# Neural-network predictions for possibly hypothetical materials (not calculations)

Formula, Theory, Remark, Formation energy [eV/atom]
"amorphous titanium zirconium yttrium silicon oxide (Zr/(Ti+Zr+Y+Si) = 0.3, Y/(Ti+Zr+Y+Si) = 0.21, Si/(Ti+Zr+Y+Si) = 0.1)", ML-r2SCAN+rVV10, a learned potential made the glass, -3.52
"amorphous SiAlON (27.5 at.% Si, 11.8 at.% Al, 36.4 at.% O and 24.3 at.% N)", ML-r2SCAN+rVV10, a learned potential made the glass, -2.18
amorphous Si55Mg21Ca13B11 oxynitride with 28% N, ML-r2SCAN+rVV10, a learned potential made the glass, -2.44
"amorphous W-Cu-B-Hf (19 at.% Cu, 15 at.% B and 7 at.% Hf, balance W)", ML-r²SCAN, a learned potential made the glass, 0.24